Rough figures, taken from calculations and perturbed at random

Formula, Symmetry, Case, Functional, Remark, Result
cubic yttria, Ia-3, pair made of silicon replacing yttrium and silicon replacing yttrium, approximate hybrid DFT (HSE06), the host may rearrange around Si_Y–Si_Y(0), pairing energy (positive = bound) for Si_Y[-] + Si_Y[+] -> (Si_Y–Si_Y)[0] 0.6 eV
baddeleyite-type hafnia, -, pair made of tungsten replacing hafnium and zirconium replacing hafnium, approximate hybrid DFT (HSE06), -, pairing energy (positive = bound) for neutral pair from neutral constituents 0.46 eV
bixbyite indium(III) oxide, Ia-3, pair made of carbon replacing oxygen and an oxygen vacancy, approximate hybrid DFT (HSE06), -, pairing energy (positive = bound) for C_O[2+] + V_O[+] + 3 e⁻ -> (C_O–V_O)[0] 1.47 eV
c-silicon, -, selenium–vacancy pair, approximate hybrid DFT (HSE06), -, pairing energy (positive = bound) for Se_Si[0] + V_Si[-] -> (Se_Si–V_Si)[-] 2.42 eV
c-boron nitride, -, pair made of magnesium replacing boron and a boron vacancy, approximate hybrid DFT (HSE06), Mg_B–v_B(0) can rearrange into a lower defect; Mg_B–v_B can rearrange into a lower defect, pairing energy (positive = bound) for neutral pair from neutral constituents 0.87 eV
w-aluminum nitride, -, pair made of calcium replacing aluminum and scandium replacing aluminum, approximate hybrid DFT (HSE06), -, "pairing energy (positive = bound) for p-type limit, E_F = E_v -0.07 eV"
diamond-cubic germanium, -, pair made of substitutional boron and the fluorine interstitial, approximate hybrid DFT (HSE06), -, pairing energy (positive = bound) for neutral pair from neutral constituents 0.99 eV
sinoite (disilicon dinitride oxide), -, pair made of boron replacing silicon and carbon replacing nitrogen, approximate hybrid DFT (HSE06), B_Si–C_N can rearrange into a lower defect, pairing energy (positive = bound) for B_Si[0] + C_N[0] -> (B_Si–C_N)[0] 0.45 eV